{"compound": "Y₂Ir₃PtGe₄(112) surface", "space_group": "#115", "method": "ML-RPBE", "ΔE_N (RPBE) [eV]": 0.1}
{"compound": "MoCr₂C(010) surface", "space_group": "#63", "method": "an ML model of the study of adsorption in HSE06 (starting from r2SCAN's structures)", "S adsorption energy (HSE06) [eV]": -3.1}
{"compound": "YAuFeGe", "space_group": "P-3m1", "system": "(0001) surface", "method": "ML-RPBE", "ΔE_O (RPBE) [eV]": -1.3}
{"compound": "Ga₂Mo₃O₁₂(100) surface", "space_group": "#60", "method": "an ML model of the study of adsorption in HSE06+D4 (starting from r2SCAN+rVV10's structures)", "hydrogen adsorption energy E_ads at the HSE06-D4 level [eV]": 0.5}
{"compound": "CdCoPuO6", "space_group": "P-31c", "system": "(0001) surface", "method": "ML-RPBE", "ΔE_O (RPBE) [eV]": 3.8}
{"compound": "Pd₅Ir₄Ge₁₀(111) surface", "space_group": "#127", "method": "ML-RPBE", "ΔE_N (RPBE) [eV]": 0.9}
{"compound": "Ru5SiB2", "space_group": "I4/mcm", "system": "(001) surface", "method": "an ML model of the study of adsorption in HSE06 (starting from r2SCAN's structures)", "E_ads of OH (HSE06) [eV]": -0.4}
{"compound": "LaZn3S4", "space_group": "Pm-3n", "system": "(110) surface", "method": "an ML model of the study of adsorption in HSE06 (starting from r2SCAN's structures)", "H adsorption energy (HSE06) [eV]": -0.1}
{"compound": "InSi2Sb", "space_group": "I-42d", "system": "(110) surface", "method": "ML-BEEF-vdW, on RPBE's structures", "ΔE_ads of H* (DFT, BEEF-vdW) [eV]": -0.2}
{"compound": "YAgSn(11-21) surface", "space_group": "#189", "method": "ML-r2SCAN meta-GGA", "E_ads(Cl) from r2SCAN [eV]": -2.8}
{"compound": "Ba₃SnN(10-12) surface", "space_group": "#194", "method": "ML-r2SCAN meta-GGA", "E_ads(S) from r2SCAN [eV]": -2.5}
{"compound": "GaCrF₅(010) surface", "space_group": "#71", "method": "an ML model of the study of adsorption in HSE06 (starting from r2SCAN's structures)", "O adsorption energy (HSE06) [eV]": 1.4}
{"compound": "Ti₃Nb₁₂P₈C₈S(001) surface", "space_group": "#16", "method": "ML-RPBE", "ΔE_H (RPBE) [eV]": -0.1}
{"compound": "Ba₂Ni₇(0001) surface", "space_group": "#166", "method": "ML-r2SCAN meta-GGA", "E_ads(O) from r2SCAN [eV]": -0.9}
{"compound": "HfAu6Al", "space_group": "C2/m", "system": "(11-1) surface", "method": "an ML model of the study of adsorption in HSE06 (starting from r2SCAN's structures)", "S adsorption energy (HSE06) [eV]": -1.3}
{"compound": "Ca₄IrSn(100) surface", "space_group": "#15", "method": "ML-RPBE", "ΔE_H (RPBE) [eV]": -0.5}
{"compound": "Ca₃Y₁₅LuO₂₇(010) surface", "space_group": "#1", "method": "an ML model of the study of adsorption in HSE06 (starting from r2SCAN's structures)", "H adsorption energy (HSE06) [eV]": 0.3}
{"compound": "Ga₉Ge₂ScBiAs₅(100) surface", "space_group": "#5", "method": "an ML model of the study of adsorption in HSE06 (starting from r2SCAN+rVV10's structures)", "S adsorption energy (HSE06) [eV]": -0.6}
{"compound": "Zr5Ge2Te2", "space_group": "Cmce", "system": "(100) surface", "method": "ML-RPBE", "ΔE_N (RPBE) [eV]": -0.9}
{"compound": "NbP₃O₁₀(110) surface", "space_group": "#115", "method": "an ML model of the study of adsorption in HSE06 (starting from r2SCAN+rVV10's structures)", "H adsorption energy (HSE06) [eV]": -0.4}
{"compound": "Mo₄Cu₂O(111) surface", "space_group": "#227", "method": "ML-RPBE", "ΔE_H (RPBE) [eV]": -0.7}
{"compound": "Sn₃O₅Te(001) surface", "space_group": "#11", "method": "ML-r2SCAN meta-GGA", "r²SCAN adsorption energy of H₂O [eV]": -0.7}
{"compound": "AgZr5", "space_group": "I-42m", "system": "(102) surface", "method": "an ML model of the study of adsorption in HSE06 (starting from r2SCAN's structures)", "H adsorption energy (HSE06) [eV]": -1.2}
{"compound": "AlB15As8P8", "space_group": "C2", "system": "(100) surface", "method": "ML-RPBE", "ΔE_H (RPBE) [eV]": -0.5}